Output of a DFT surrogate.

[ML-DFT (LDA)] Mg6ScGa3Co5Ni6 (space group No. 15): bulk modulus B_0 = 133 GPa
[ML-DFT-r2SCAN] Ti (space group P6/mmm), dilute Cu solute: heat of solution ΔH_sol from the pure element = 0.43 eV
[ML-r2SCAN+rVV10] Hg15Te2SeS12 (space group No. 156): plasma energy ħω_p = 0.38 eV
[ML-DFT-r2SCAN] copper (space group No. 225), dilute V solute: heat of solution ΔH_sol from the pure element = 0.81 eV
[ML-DFT-r2SCAN] (02-21)-oriented Na12Li3AgMg4Mo12O48 surface (space group No. 148): specific surface energy = 0.56 J/m²
[ML-DFT-r2SCAN] Cs2FeRhF7 (space group No. 74): effective hole mass = 11.8 m0
[ML-r2SCAN+rVV10 with HSE06 band edges] Cu (001) on a lithium niobate-type LiNbO3 (11−20) substrate: Schottky barrier height for electrons = 0.78 eV
[ML-DFT-r2SCAN] KBiO2 (space group I41/amd), temperature: 300: average LTC at 300 K excluding isotope scattering, from r2SCAN Boltzmann transport calculations = 2.61 W m⁻¹ K⁻¹
[ML-DFT-r2SCAN] (20-1)-oriented Mg2Rh3O8 surface (space group No. 12): work function φ = 6.06 eV
[ML-DFT-r2SCAN] (131)-oriented Ti5Nb17C6N10 surface (space group No. 12): work function φ = 3.37 eV
[ML-RPBE] (10-1)-oriented PrAgPb surface (space group No. 10): RPBE-calculated nitrogen adsorption energy ΔE_N* = -0.09 eV
[ML-DFT-r2SCAN] Na2HfTeO6 (space group No. 2): static dielectric constant = 15.8
[ML-DFT-r2SCAN] titanium containing dissolved tellurium at 600 kelvin: GB segregation free energy = -0.45 eV
[ML-r2SCAN+rVV10] RuAl(110) on MoN(10−11) (δ-MoN structure) (remark: this method failed a lab check): work of separation (WoS) = 3.81 J/m²
[ML-r2SCAN+rVV10 with HSE06 band edges] Fm-3m BaSe(100) on P63mc InN(11-20): valence band offset ΔE_v (positive if lower in InN) = -0.18 eV
[ML-DFT-r2SCAN] (11-20)-oriented RbSc2SbO6 surface (space group No. 161): E_vac − E_VBM = 5.90 eV
[ML-r2SCAN+rVV10] amorphous hafnium aluminum zirconium yttrium oxynitride (Hf0.52Al0.23Zr0.23Y0.02O1.532N0.229) (remark: a learned potential made the glass): formation energy per atom (E_form) = -3.33 eV atom⁻¹
[ML-DFT-r2SCAN] (11-1)-oriented Zr2CrFeO9 surface (space group No. 5): E_vac − E_VBM = 7.13 eV
[ML-DFT-r2SCAN] nickel containing dissolved nitrogen at 400 kelvin: GB segregation free energy = -0.93 eV
[ML-r2SCAN with HSE06's shift] amorphous Mg0.62Zr0.38Ox (remark: a learned potential made the glass; this method failed a lab check): estimated Tauc gap = 5.27 eV
[ML-DFT-HSE06] BaBiAlO4 (space group P21/m): estimated band gap = 4.24 eV
[ML-DFT-HSE06] Ga2Ag2Ge3Te3Se4 (space group No. 5): electronic dielectric constant = 9.9
[ML-r2SCAN+rVV10 with HSE06 band edges] Pt (111) on a SiO2 (001) (α-cristobalite type) substrate: Schottky barrier height for electrons = 4.06 eV